CsC2N7O6 (No. 129); ML-DFT-r2SCAN; phonon band centre: 613 cm⁻¹
CrPS3 (No. 148); ML-r2SCAN+rVV10; phonon band centre: 271 cm⁻¹
BeGeAsP (No. 9); ML-DFT-r2SCAN; phonon band centre: 301 cm⁻¹
Hg3Te2F2 (No. 199); ML-r2SCAN+rVV10; phonon band centre: 103 cm⁻¹
HfCo3 (No. 225); ML-DFT-r2SCAN; phonon band centre: 174 cm⁻¹
AlVTaO6 (No. 102); ML-r2SCAN+U; phonon band centre: 416 cm⁻¹
NbOCl3 (No. 150); ML-r2SCAN+rVV10; phonon band centre: 243 cm⁻¹
ZnGeSeO6 (No. 2); ML-DFT-r2SCAN; phonon band centre: 424 cm⁻¹
RbBN3 (No. 14); ML-DFT-r2SCAN; phonon band centre: 571 cm⁻¹
BiCrO3 (Pnma); ML-r2SCAN+U; phonon band centre: 313 cm⁻¹
RhSbS (Pca21); ML-DFT-r2SCAN; phonon band centre: 215 cm⁻¹
Cs3GaO3 (No. 14); ML-DFT-r2SCAN; phonon band centre: 203 cm⁻¹